Estimates, from a fitted model

Columns: ML-estimated elastic constant c13 [GPa]; ML-estimated melting point [kelvin]; ML-estimated thermal conductivity [W/(m K)]; ML-estimated energy of formation [eV/atom]
Zn0.97Ag0.03 is 52 729 83 -0.06
Cr0.4C0.6 is 130 2023 19.6 0.04
SnFeCl6 is 9 591 1.12 -1.1
Er0.4Yb0.6 is 22 1172 1.97 -0.05
TaCoGeC is 150 1782 19.7 -0.36
Tm0.8Ce0.2 is 24 1452 9.3 -0.06
CeRu2Ga2 is 100 1570 10.9 -0.54